| Compound | Functional | ρ_mass [g cm⁻³] |
|---|---|---|
| amorphous Mg–As–Te (28 at.% Mg, 18 at.% As and 54 at.% Te) | an ML model of a learned potential | 4.7 |
| amorphous As–Sb–Se (17 at.% As, 17 at.% Sb and 66 at.% Se) | an ML model of a learned potential | 4.7 |
| amorphous Al–Te–Se (18 at.% Al, 20 at.% Te and 62 at.% Se) | an ML model of a learned potential | 4.4 |
| amorphous gallium aluminum oxynitride (Ga₀.₉₅Al₀.₀₅O₀.₇₉₇N₀.₄₆₈) | an ML model of a learned potential | 4.4 |
| amorphous Ga–Si–Sb–Se (11 at.% Ga, 7 at.% Si, 49 at.% Sb and 33 at.% Se) | an ML model of a learned potential | 5.2 |
| amorphous Y61Si28La11 oxide | an ML model of a learned potential | 4.7 |
| amorphous lanthanum silicon aluminum oxynitride (La₀.₅Si₀.₂₆Al₀.₂₄O₀.₉₇₄N₀.₄₃₇) | an ML model of a learned potential | 4.9 |
| amorphous As29Ga4Sb55Te12 | an ML model of a learned potential | 5.8 |
| amorphous Si69Al31 oxide | an ML model of a learned potential | 2.3 |
| amorphous Si24Te53Ge23 | an ML model of a learned potential | 4.6 |
| amorphous Si₀.₄₂Al₀.₃₇Sr₀.₂₁Ox | an ML model of a learned potential | 2.9 |
| amorphous Sb oxynitride with 12% N | an ML model of a learned potential | 4.9 |
| amorphous silicon scandium magnesium oxynitride (Si₀.₄₄Sc₀.₂₉Mg₀.₂₇O₁.₁₃₃N₀.₃₀₁) | an ML model of a learned potential | 3.0 |
| amorphous As–Se (56 at.% As and 44 at.% Se) | an ML model of a learned potential | 4.3 |
| amorphous Te₀.₅₈Mg₀.₃₆Sr₀.₀₆Ox | an ML model of a learned potential | 4.3 |
| amorphous Ge–Sb–Se–S (30 at.% Ge, 7 at.% Sb, 17 at.% Se and 46 at.% S) | an ML model of a learned potential | 3.4 |
| amorphous Si15Ga7Se78 | an ML model of a learned potential | 3.7 |
| amorphous As–Sb–Se (27 at.% As, 10 at.% Sb and 63 at.% Se) | an ML model of a learned potential | 4.5 |
| amorphous Al73As27 oxide | an ML model of a learned potential | 3.3 |
| amorphous Ge12As10Te68Se10 | an ML model of a learned potential | 5.3 |
| amorphous Si₀.₆₃Ta₀.₃₇Ox | an ML model of a learned potential | 3.9 |
| amorphous Sb9As11Se67Te13 | an ML model of a learned potential | 4.7 |
| amorphous Si₀.₃₄Al₀.₃₃Y₀.₁₉La₀.₁₄Ox | an ML model of a learned potential | 3.7 |
| amorphous Si62Mg32La6 oxynitride with 40% N | an ML model of a learned potential | 3.1 |